Predictions of a model fitted to DFT for real and hypothetical materials (not first-principles results)

When TaPd3 on InGaP2(001) is calculated with ML-r2SCAN with HSE06 band edges (remark: this method failed a lab check), the n-type barrier height is 0.82 eV. When 4H-SiC(000-1) covered by FeGe is calculated with ML-r2SCAN with HSE06 band edges (remark: this method failed a lab check), the n-type barrier height is 1.40 eV. When ScSi on AlN(000-1) is calculated with ML-r2SCAN with HSE06 band edges (remark: this method failed a lab check), the n-type barrier height is 2.54 eV. When GaN(000-1) covered by Hf3Rh5 is calculated with ML-r2SCAN with HSE06 band edges (remark: this method failed a lab check), the n-type barrier height is 1.06 eV. We ran ML-r2SCAN with HSE06 band edges on H-terminated diamond(111) covered by V3Si (remark: this method failed a lab check) and found that its n-type barrier height is 4.75 eV. When GaN(0001) covered by TiIr is calculated with ML-r2SCAN with HSE06 band edges (remark: this method failed a lab check), the n-type barrier height is 0.77 eV. We ran ML-r2SCAN with HSE06 band edges on AlN(0001) covered by HfC (remark: this method failed a lab check) and found that its n-type barrier height is 3.22 eV. We ran ML-r2SCAN with HSE06 band edges on O-terminated diamond(001) covered by Sb (remark: this method failed a lab check) and found that its n-type barrier height is 2.89 eV.